HfZrPdAu (P4mm), (001) surface by ML-r2SCAN -> surface energy γ 1.63 J m⁻²
Y3PdH5 (011) surface (Pmmm) by ML-r2SCAN -> surface energy γ 1.02 J m⁻²
HoZn2Fe11Tc (10-11) surface (R-3m) by ML-r2SCAN -> surface energy γ 2.01 J m⁻²
BaSc3Si2 (010) surface (Imma) by ML-r2SCAN -> surface energy γ 0.65 J m⁻²